Values estimated by a neural network (not calculations)

We ran ML-r2SCAN on hexagonal IrGa4In3Y3La4 (P-6m2, #187) and found that its predicted VBM–CBM gap is 0.00 eV. We ran ML-r2SCAN on SrAg2ZrF8 (P2/m) and found that its predicted VBM–CBM gap is 2.79 eV.